{"compound": "H₁₂N₆Na₂Sn", "space_group": "P3̄", "method": "ML-r²SCAN+rVV10", "remark": "without LO-TO splitting", "top optical phonon [cm-1]": 3727}
{"compound": "Cs₂I₄Ir", "space_group": "Pm", "method": "ML-HSE06 hybrid DFT", "estimated band gap [eV]": 1.98}
{"compound": "SbZnZr₆", "space_group": "Fm3̄m", "method": "ML-r²SCAN+rVV10", "energy of formation [eV/atom]": -0.28}
{"compound": "CuAu(101) bonded to ThO₂(111) (fluorite type)", "method": "ML-r²SCAN+rVV10", "remark": "this method failed a lab check", "work of separation [J/m²]": 0.89}
{"compound": "C₃₆H₃₀Cl₄O₂Ta₂Ti", "space_group": "P1̄", "method": "ML-r²SCAN+rVV10", "hole mass [m_e]": 13.4}
{"compound": "LuY8Mn7O24", "space_group": "P-1", "method": "ML-r²SCAN+U", "shear modulus [GPa]": 72}
{"compound": "Cu₂PtY₃(101̄3) surface", "space_group": "P3̄m1", "method": "ML-r2SCAN meta-GGA", "surface energy [J/m2]": 1.21}
{"compound": "monolayer SnSe2 on TiN(100)", "method": "ML-r²SCAN+rVV10 with HSE06 band edges", "remark": "this method failed a lab check", "electron barrier [eV]": 0.01}
{"compound": "amorphous Si₀.₄₄N₀.₂₃H₀.₃₃ (2.627 g/cc)", "method": "ML-r²SCAN+rVV10", "remark": "a learned potential made the glass", "Young's modulus [GPa]": 153}
{"compound": "Bi₂Hf₄Na₂Sb₂Sr", "space_group": "R3̄m", "method": "ML-r²SCAN+rVV10", "bulk modulus [GPa]": 44.9}
{"compound": "Sn(100) on Sr-ended SrVO3(001) (cubic perovskite structure)", "method": "ML-r²SCAN+rVV10", "remark": "this method failed a lab check", "work of separation [J/m²]": 0.73}
{"compound": "MgEr/H-terminated diamond(100) Schottky junction", "method": "ML-r²SCAN with HSE06 band edges", "remark": "this method failed a lab check; 4f levels left out", "electron barrier [eV]": 4.47}